Properties predicted by machine learning for known or invented materials (not first-principles results)

We ran ML-HSE06 + SOC on the Ge₁₋ₓSnₓ (x = 0.0625)/GaAs₀.₀₆₂₅P₀.₇₅Sb₀.₁₈₇₅ interface, pseudomorphic on Ge(110) (remark: this method failed a lab check) and found that its electron barrier from the first layer into the second is 0.4 eV. When a silver vacancy in AgCuHfGaSe₄ (I4̄) is calculated with ML-r2SCAN+rVV10 with HSE06 band edges (remark: further charges may be stable), the transition level above valence band (0/-1) is 0.1 eV. We ran ML-HSE06 + SOC on the ZnTe/Al₀.₆₂₅Ga₀.₃₇₅As₀.₄₃₇₅Sb₀.₅₆₂₅ interface, pseudomorphic on InAs(110) (remark: this method failed a lab check) and found that its hole barrier from the first layer into the second is -0.4 eV. When fluorine on the oxygen site in magnesium metavanadate (Pbcn) is calculated with ML-hybrid DFT (HSE06) (remark: further charges may be stable), the transition level above valence band (+1/0) is 2.3 eV. When a neutral cobalt vacancy in Fe₄Co₃Pt (R3̄m) (μ_Co at the Co-rich limit) is calculated with ML-DFT (r2SCAN), the formation energy is 1.6 eV. We ran ML-DFT (r2SCAN) on BaMnO₂S (Cmcm) and found that its mean electron effective mass is 2.5 m_e. We ran ML-HSE06 + SOC on the InₓGa₁₋ₓAs (x = 0.25)/In₀.₂₅Al₀.₁₂₅Ga₀.₆₂₅As interface, pseudomorphic on InP(001) (remark: this method failed a lab check) and found that its electron barrier from the first layer into the second is 0.1 eV. When the TiNi₂Ga/c-BN(110) interface is calculated with ML-DFT (r2SCAN), the interface energy is 3.4 J/m². When a (011̄2) slab of silicon sesquioxide (R3̄c) is calculated with ML-RPBE, the adsorption energy of H by RPBE is 0.4 eV. We ran ML-r2SCAN+U on a learned potential's paths on O migration by the vacancy mechanism in LuGaPb2O5 (Pm) (charge: -2, path: the easiest) and found that its migration barrier is 0.5 eV. When amorphous Ti49Ta35Zr16 oxide is calculated with ML-r2SCAN+rVV10 (remark: a learned potential made the glass), the Young's modulus is 110 GPa. When AlZr₄S₈ (F4̄3m) is calculated with ML-DFT-PBEsol, the predicted band gap is 0.0 eV. When CsRb₂Al₂Cl₉ (P3̄m1) is calculated with ML-r2SCAN+rVV10, the predicted band gap is 5.8 eV. We ran ML-DFT (r2SCAN) on a (100) slab of Rh₃Ge₄ (Pnma) and found that its surface energy is 1.4 J/m2. When NaPbSeCl₆ (P1) is calculated with ML-r2SCAN+rVV10, the formation energy is -1.1 eV/atom. When Y₂GaSe₂Cl₅ (C2/m) is calculated with ML-hybrid DFT (HSE06), the predicted band gap is 3.5 eV. When KY₂AgO₄ (P3̄m1) is calculated with ML-DFT (r2SCAN), the mean electron effective mass is 1.0 m_e. When monoclinic HfS₃(001) on a tetragonal K₂PdCl₄(001) substrate is calculated with ML-r2SCAN+rVV10 with HSE06 band edges, the valence offset (film less substrate) is -0.9 eV. When the (010) surface of SrPd3Ag2Hg (Cmmm) is calculated with ML-DFT (r2SCAN), the work function is 3.7 eV. We ran ML-DFT (r2SCAN) on Hg₂Pt₃SnS₆ (P3̄m1) and found that its predicted band gap is 0.0 eV. When a (110) slab of WNi₉Sb₂ (P4/mmm) is calculated with ML-DFT (r2SCAN), the surface energy is 1.6 J/m2. We ran ML-DFT (r2SCAN) on a neutral Ni vacancy in NiTa2O6 (Pbcn) (Ni-rich) and found that its formation energy is 5.2 eV. When F-43m AlP(100) on R-3m KPrS2(10-14) is calculated with ML-r2SCAN+rVV10 (remark: this method failed a lab check), the work of separation is 1.0 J/m². We ran ML-DFT (r2SCAN) on Ba in Cu at 850 K and found that its free energy of segregation to grain boundaries is -2.3 eV. We ran ML-r2SCAN+rVV10 on the 1L-MoSe₂/Ti₃C₂Cl₂ interface and found that its unrelaxed work of separation is 0.3 J/m². We ran ML-DFT (r2SCAN) on the Re₂P/CdSe(0001) interface and found that its interface energy is 1.5 J/m². We ran ML-HSE06 on a learned potential's paths on Cd migration by the vacancy mechanism in CdAs2Te4 (R-3m) (charge: 2, path: the easiest) and found that its migration barrier is 1.2 eV. We ran ML-DFT (r2SCAN) on a (0001) slab of BaOsTeO₆ (P312) (from the bulk band edges) and found that its ionization energy is 2.5 eV. We ran ML-r2SCAN with HSE06 band edges on Y on diamond(001) (remark: this method failed a lab check) and found that its electron barrier is 4.3 eV. We ran ML-DFT (r2SCAN) on Zn2AsN3 (Cmc21) and found that its electronic permittivity by r2SCAN is 5.7. We ran ML-r2SCAN, quasi-harmonic to first order on YTh₄Se₅ (R3̄m) and found that its mean linear thermal expansion at 300 K by r2SCAN is 10 10⁻⁶/K. We ran ML-DFT (r2SCAN) on a neutral Au vacancy in RbLaAuSi3 (Fmmm) (Au-rich) and found that its formation energy is 2.0 eV.